Estimated by a model fitted to DFT

| Crystal | Functional | Remark | Ideal work of separation [J m⁻²] |
|---|---|---|---|
| hexagonal LaGa2(10-12) on a cubic TbZn(111) substrate | estimated r²SCAN+rVV10 | - | 2.37 |
| Pa-3 PdAs2(100) on P4/nmm LaOBr(001) | estimated r²SCAN+rVV10 | this method failed a lab check: work of separation | 0.46 |
| hexagonal Ta4AlC3(0001) on an orthorhombic Pd3Te2(010) substrate | estimated r²SCAN+rVV10 | - | 3.29 |
| hexagonal Co(0001) on a trigonal Mg3Sb2(0001) substrate | estimated r²SCAN+rVV10 | this method failed a lab check: work of separation | 1.92 |
| tetragonal RuO2(101) on a tetragonal InGaAs2(100) [zincblende (110)] substrate | estimated r²SCAN+rVV10 | this method failed a lab check: work of separation | 1.11 |
| hexagonal Mo2GaC(0001) on a tetragonal YSi2(001) substrate | estimated r²SCAN+rVV10 | - | 4.27 |
| Cmcm Zr3AlN(001) on P63/mmc Co(0001) | estimated r²SCAN+rVV10 | - | 3.83 |
| hexagonal Pm(0001) on a tetragonal Pt2Si(100) substrate | estimated r²SCAN+rVV10 | - | 3.36 |